Properties predicted by machine learning for known or invented materials (not calculations):

ML-r²SCAN+U predicts that sodium manganese fluoride (Na2MnF6) in P-3m1, #164 has a phonon cut-off frequency ν_max of 697 cm^-1. ML-r²SCAN gives C10H12N2O7 in P1, #1 a phonon cut-off frequency ν_max of 3504 cm^-1. ML-r²SCAN+rVV10 gives bismuth barium selenide (Bi2Ba3Se6) in R-3m, #166 a phonon cut-off frequency ν_max of 192 cm^-1. ML-r²SCAN+U predicts that zinc manganese chromium fluoride (ZnMnCr2F8) in C2/m, #12 has a phonon cut-off frequency ν_max of 559 cm^-1. ML-r²SCAN predicts that RbZn2(BO3)Cl2 in R32 has a phonon cut-off frequency ν_max of 1304 cm^-1. ML-r²SCAN+U predicts that La2NiO4 in P42/ncm has a phonon cut-off frequency ν_max of 688 cm^-1. ML-r²SCAN+rVV10 predicts that Cs3Ge2Cl9 in P3m1, #156 has a phonon cut-off frequency ν_max of 331 cm^-1. ML-r²SCAN gives Ba3La3InGa2S12 in P21212 a phonon cut-off frequency ν_max of 398 cm^-1. ML-r²SCAN+rVV10 gives Br in Fmmm a phonon cut-off frequency ν_max of 224 cm^-1. ML-r²SCAN gives Na2FH4 in I4/mmm a phonon cut-off frequency ν_max of 2241 cm^-1. ML-r²SCAN+rVV10 gives rubidium bromide (RbBr) in Pm-3m, #221 a phonon cut-off frequency ν_max of 134 cm^-1. ML-r²SCAN+rVV10 gives CaSn9Hg2Te4Se8 in P-1 a phonon cut-off frequency ν_max of 206 cm^-1. ML-r²SCAN+rVV10 predicts that copper gallium yttrium selenide (Cu2GaYSe4) in I-4, #82 has a phonon cut-off frequency ν_max of 260 cm^-1. ML-r²SCAN predicts that Mg2Zn3Cd2Hg3Te4Se6 in P2/c, #13 has a phonon cut-off frequency ν_max of 312 cm^-1. ML-r²SCAN gives cobalt phosphide (CoP4) in P21/c, #14 a phonon cut-off frequency ν_max of 505 cm^-1. ML-r²SCAN gives erbium ruthenium germanide (ErRuGe) in F-43m, #216 a phonon cut-off frequency ν_max of 221 cm^-1.